Surrogate-model predictions for possibly hypothetical materials (not first-principles results)

- Mn3Bi3P4Pd15 (space group P-1): ML-r2SCAN elastic modulus c66 43.5 GPa
- monoclinic ErGaO3 (space group C2/c): ML-r2SCAN elastic modulus c66 57.0 GPa
- orthorhombic NdY10Co4Si2Au6 (space group Pmmn): ML-r2SCAN elastic modulus c66 36.6 GPa
- orthorhombic YNiRh2Si2 (space group Imma): ML-r2SCAN elastic modulus c66 101.7 GPa
- tetragonal Pb3Pd2Sc2O5S2 (space group I4/mmm): ML-r2SCAN elastic modulus c66 79.3 GPa
- triclinic Ir15GaO24 (space group P1): ML-r²SCAN+U elastic modulus c66 99.8 GPa
- triclinic Mn4Sb6Se3O17 (space group P-1): ML-r2SCAN elastic modulus c66 22.5 GPa
- monoclinic Nd3Mg8FeWO21 (space group P21): ML-r²SCAN+U elastic modulus c66 75.4 GPa
- tetragonal Lu2MgAlGe10 (space group P4/mnc): ML-r2SCAN elastic modulus c66 40.6 GPa
- monoclinic B3ONSe2 (space group C2/m): ML-r2SCAN elastic modulus c66 56.4 GPa
- monoclinic Ta3V5Ni10W6 (space group P2/m): ML-r2SCAN elastic modulus c66 114.4 GPa
- monoclinic Ta2Cu3 (space group C2/m): ML-r2SCAN elastic modulus c66 94.6 GPa
- orthorhombic Tl5TiF9 (space group Pmc21): ML-r2SCAN elastic modulus c66 8.8 GPa
- orthorhombic Y2HfO5 (space group Cmcm): ML-r²SCAN+rVV10 and r²SCAN elastic modulus c66 36.4 GPa
- tetragonal Zn4RhCu5 (space group P4/mmm): ML-r2SCAN elastic modulus c66 96.1 GPa
- tetragonal YTe2P2 (space group P4/nmm): ML-r2SCAN elastic modulus c66 40.5 GPa